Estimated by a model fitted to DFT

crystal; method; work of interfacial separation [J/m²]
P6/mmm BaAg5(10-10) on Im-3m Fe(110); ML-predicted r²SCAN+rVV10; 2.39